Estimated by a model fitted to DFT

ML-predicted HSE06 gives the Lu_Hf-O_i pair in monoclinic HfO2 [P21/c] a binding energy of the neutral pair of 1.04 eV.